Machine-learned estimates follow: all values approximate what the named method would give, and none is a calculation or measurement. Some random noise has been added.

For a single zinc interstitial trapped by a dopant-vacancy complex of composition NV in diamond cubic Si (remark: all defects neutral), the interstitial-to-cluster binding energy expected from surrogate HSE06 is about 4.6 eV.
For reference, the surrogate HSE06 pair binding energy (neutral pair from neutral constituents, energy cost of separating the pair) for Zr on Si's site next to interstitial Li in diamond cubic Si (Fd-3m) is 0.5 eV.
The surrogate HSE06 value of the Eb (positive if bound) for neutral pair from neutral constituents for Pd on Ge's site next to interstitial O in diamond-cubic Ge (Fd-3m) is about 0.6 eV.
For Cr on Si's site next to Sb on Ge's site in zinc-blende SiGe (F-43m, an ordered alloy), the binding energy E_b for neutral pair from neutral constituents (energy released on pairing) expected from surrogate HSE06 is 1.6 eV.
